Estimated by a model fitted to DFT

monoclinic HfO2, O at an interstitial site with a single Fe atom replacing Hf as its nearest neighbour | ML-estimated HSE06 | binding energy of the -1 complex 0.36 eV
zinc-blende GaAs, Na on Ga's site next to interstitial Li | estimated HSE06 | binding energy in the neutral charge state 1.82 eV
zinc-blende SiGe [F-43m], nearest-neighbor pair of N substituting for Ge and a Bi atom occupying a Ge site, an ordered alloy | ML-predicted HSE06 | defect-pair binding energy for Bi_Ge(+1) + N_Ge(0) → Bi_Ge–N_Ge(+1) 0.33 eV
α-quartz SiO2, Fe replacing a Si atom next to a Cu interstitial | ML-HSE06 | defect-pair binding energy for Fe_Si(-1) + Cu_i(+1) → Fe_Si–Cu_i(0) 1.55 eV
2H-WSe2 [P63/mmc], N on the Se site beside Cd in place of one W atom | ML-HSE06 | binding energy with pair and constituents neutral 0.37 eV
4H-SiC [P63mc], interstitial Cl next to interstitial K | surrogate HSE06 | binding energy (positive if they attract) (Fermi level at mid-gap) -0.03 eV
InGaZnO4 [P2/m], complex of the Zn vacancy and As substituting for O at nearest-neighbour separation, an ordered alloy | ML-predicted HSE06 | stabilization energy of the pair in As_O(0) + v_Zn(-2) → As_O–v_Zn(-2) 1.29 eV
wurtzite GaN [P63mc], complex of a lithium atom occupying a gallium site and a Sn_Ga substitution | ML-predicted HSE06 | binding energy evaluated at mid-gap 1.01 eV